Learned estimates of DFT results for known or invented materials (not first-principles results).

compound	symmetry	system	functional	remark	result
VPt14Zn	No. 123	(1 0 4)-oriented surface	ML-DFT (r2SCAN)	-	surface energy 1.73 J/m2
ordered Hf0.5Zr0.5N	No. 123	(0 0 1)-oriented surface	ML-RPBE	-	DFT (RPBE) adsorption energy for H* -0.32 eV
Sn2SeBr2	R-3m	-	ML-r2SCAN+rVV10	-	effective mass of holes 0.40 m₀
film of silver gallium sulfide (101) on barium hydride (100)	-	-	ML-r2SCAN+rVV10	this method failed a lab check	W_sep 1.10 J/m2
C10H18O5	C2	-	ML-DFT (r2SCAN)	-	electron band mass 4.9 m₀
magnesium tungsten oxide	No. 12	point defect V(O)	ML-hybrid DFT (HSE06)	further charges may be stable	donor level (+1/0) above Ev 3.50 eV
magnesium dichloride	No. 166	-	ML-r2SCAN+rVV10	-	predicted electronic band gap 6.31 eV
AuCu3-type YbIn3	-	-	ML-DFT (r2SCAN)	-	plasma frequency 5.50 eV
aluminium azide	No. 148	point defect S(N)	ML-r2SCAN with HSE06 band edges	further charges may be stable	donor level (+1/0) above Ev 2.05 eV
TiB2 on InAs(001)	-	-	ML-DFT (r2SCAN)	-	interfacial energy 2.15 J/m2
δ-strontium metasilicate	-	point defect Na(Sr)	ML-DD-RSH-CAM	further charges may be stable	acceptor level (0/-1) above Ev 2.54 eV
Co2Zn	No. 36	-	ML-DFT (r2SCAN)	-	modulus of rigidity (G) 65 GPa